These calculated values have been blurred a little, so none is exact.

For Mg on Hf's site next to Sc on Hf's site in HfO2 (Pca21), the approximate HSE06 E_CBM - E(0/-) is about 5.40 eV.
The approximate HSE06 prediction for the Eb (H_i[+] + O_i[2-] -> (H_i–O_i)[-], energy cost of separating the pair) of the H_i–O_i complex in beta-trisilicon tetranitride (#176) (remark: the host may rearrange around H_i–O_i(-1); the host may rearrange around O_i(-2)) is 2.95 eV.
For reference, the approximate r2SCAN vacancy formation energy for migration of the Au_W–v_W pair in wolfram is about 4.0 eV.
When PbZr0.25Ti0.75O3/Ba0.5Ca0.5Hf0.75Ti0.25O3 on PbZr0.25Ti0.75O3(001) (remark: this method failed a lab check: barrier for electrons) is treated with approximate dielectric-dependent hybrid + SOC, the conduction band discontinuity ΔEc (positive if higher in Ba0.5Ca0.5Hf0.75Ti0.25O3) is about 0.7 eV.
If approximate r2SCAN+rVV10 is used for Immm V3B4(001) on Fd-3m YPt2(110), the resulting interface separation energy is 4.40 J/m².
With the approximate r2SCAN+rVV10 with HSE06 band edges functional, the p-type Schottky barrier for Fd-3m ZrW2(110) on R-3c LaAlO3(10-14) (remark: this method failed a lab check: a barrier's change between two metals on one substrate) works out to 4.0 eV.
Within approximate HSE06, the three-dimensional migration energy for Hf diffusing interstitially in gallium monoarsenide (+2 charge state, unpaired electrons: 2) (remark: The search reached its limit of time before it had tried every likely hop, so a lower path is likelier than usual; If the spin changes on the way, to 0 unpaired electrons, the barrier in r2SCAN could be as low as 0.98 eV; If the spin changes on the way, to 0 unpaired electrons, the barrier in HSE06 could be as low as 1.01 eV) comes to about 2.08 eV.
If you need the valence band discontinuity ΔEv (positive if higher in InSe) for PdS2 on InSe (remark: this method failed a lab check: barrier for holes), approximate r2SCAN+rVV10 with HSE06 band edges gives -0.07 eV.
Estimated highest saddle-point energy for solute jumps for F migration by the vacancy mechanism in Al2O3 (R-3c, corundum, on O's site, paired with a vacancy of O, charge +1) (remark: At the highest saddle the closed shell isn't the lowest electronic state) (approximate HSE06): about 4.60 eV.
The approximate r2SCAN data give the ΔE for impurity transfer (bulk Ge → bulk GaAs) for the GaAs/Ge(001) interface containing Cu interstitials (1.55×10¹⁴ per cm²) (remark: another sort of site lies lower) as about 0.19 eV.
For the N_O–H_i complex in θ-aluminum(III) oxide (#12), we find the approximate r2SCAN E(2+/0) - E_VBM to be about -0.2 eV.
